Surrogate-model predictions

According to ML-predicted DFT-HSE06, the (Mo_Be + N_i) complex in alpha-beryllium monoxide has a binding energy of the complex for (Mo_Be-N_i)[2−] formed from Mo_Be[1−] + N_i[1−] (energy cost of separating the pair) of 2.48 eV.
According to estimated DFT-HSE06, the (P_As + Li_i) complex in CuAu-I ordered In0.5Ga0.5As [P-4m2] (an ordered alloy) has a binding energy of the complex for neutral pair from neutral constituents (energy cost of separating the pair) of -0.05 eV.
At the ML-DFT-HSE06 level, C on Al's site next to Mg on Al's site in wurtzite AlN [P63mc] (remark: shallow levels aren't counted) shows a (0/2−) level's depth below the conduction band minimum of 1.07 eV.
According to ML-estimated DFT-HSE06, the (C_Al + Li_Al) complex in α-aluminum(III) oxide [R-3c] (remark: shallow levels aren't counted) has a (2−/3−) level relative to the valence band maximum of 5.87 eV.
At the estimated DFT-r2SCAN level, Hf migration by the vacancy mechanism in Ir [Fm-3m] (fcc, on Ir's site, paired with a vacancy of Ir) shows a migration barrier of 2.61 eV.
At the estimated DFT-HSE06 level, the (In_Ge + N_i) complex in germanium-I shows a binding energy of the complex for neutral pair from neutral constituents (energy cost of separating the pair) of 1.02 eV.
According to ML-estimated DFT-HSE06, the (Br_F + Sb_Ca) complex in α-calcium difluoride (remark: shallow levels aren't counted) has a (3+/2+) level relative to the valence band maximum of 0.78 eV.
According to surrogate DFT-HSE06, the (Ni_Zr + H_i) complex in monoclinic zirconium(IV) oxide has a binding energy of the complex for EF at the CBM (energy cost of separating the pair) of -0.13 eV.
According to estimated DFT-HSE06, Sb_i diffusion in Si (elemental silicon) [Fd-3m] (diamond-cubic, q=+3) has a migration barrier of 1.52 eV.
According to ML-predicted DFT-HSE06, the (P_O + Cl_i) complex in alpha-tin(II) oxide has a binding energy of the complex for EF at midgap (energy cost of separating the pair) of 0.77 eV.
At the ML-predicted DFT-HSE06 level, the (C_B + Nb_B) complex in h-boron nitride [P63/mmc] (remark: shallow levels aren't counted) shows a (2+/1+) level relative to the valence band maximum of 1.69 eV.
According to surrogate DFT-HSE06, the (H_i + Li_i) complex in β-trisilicon tetranitride (remark: shallow levels aren't counted) has a (0/2−) level relative to the valence band maximum of 5.43 eV.
According to ML-DFT-r2SCAN, N migration by the interstitial mechanism in SiC [F-43m] (3C, charge +3) has a migration barrier of 2.4 eV.
According to ML-predicted DFT-HSE06, the (S_C + F_i) complex in cubic diamond (carbon) has a binding energy of the complex for (S_C-F_i)[1−] formed from S_C[0] + F_i[1−] (energy cost of separating the pair) of 1.03 eV.
According to ML-DFT-HSE06, the (C_O + Ca_Ge) complex in tetragonal germanium(IV) oxide (remark: shallow levels aren't counted) has a (2−/3−) level relative to the valence band maximum of 3.55 eV.
At the surrogate DFT-HSE06 level, the (N_P + F_i) complex in zinc-blende indium monophosphide [F-43m] shows a binding energy of the complex for (N_P-F_i)[1−] formed from N_P[0] + F_i[1−] (energy cost of separating the pair) of 0.31 eV.
At the ML-predicted DFT-HSE06 level, Mn on Ga's site next to S on N's site in wurtzite GaN [P63mc] shows a binding energy of the complex for EF at midgap (energy cost of separating the pair) of 0.85 eV.
According to ML-estimated DFT-HSE06, the (F_O + Ge_Zn) complex in wurtzite zinc monoxide has a binding energy of the complex for (F_O-Ge_Zn)[3+] formed from F_O[1+] + Ge_Zn[2+] (energy cost of separating the pair) of -1.32 eV.
At the estimated DFT-HSE06 level, the (Li_W + O_S) complex in 2H-tungsten(IV) sulfide [P63/mmc] (remark: shallow levels aren't counted) shows a (1−/2−) level relative to the valence band maximum of 0.77 eV.
At the estimated DFT-HSE06 level, the (Na_Hf + Y_Hf) complex in monoclinic hafnium(IV) oxide shows a binding energy of the complex for neutral pair from neutral constituents (energy cost of separating the pair) of 0.89 eV.
According to surrogate DFT-HSE06, the (C_Si + Cd_Si) complex in alpha-quartz silicon(IV) oxide [P3221] has a binding energy of the complex for (C_Si-Cd_Si)[2−] formed from C_Si[0] + Cd_Si[2−] (energy cost of separating the pair) of 0.89 eV.
At the surrogate DFT-HSE06 level, the (As_O + Re_La) complex in rhombohedral perovskite lanthanum aluminium oxide (remark: shallow levels aren't counted) shows a (2+/1+) level relative to the valence band maximum of 2.17 eV.
At the surrogate DFT-HSE06 level, the (Nb_La + Mn_i) complex in hexagonal lanthanum sesquioxide [P-3m1] (remark: shallow levels aren't counted) shows a (1+/0) level relative to the valence band maximum of 3.91 eV.
At the ML-DFT-HSE06 level, the (Si_O + Te_O) complex in ordered Hf0.5Zr0.5O2 [Pc] (an ordered alloy) (remark: shallow levels aren't counted) shows a (2−/4−) level relative to the valence band maximum of 5.44 eV.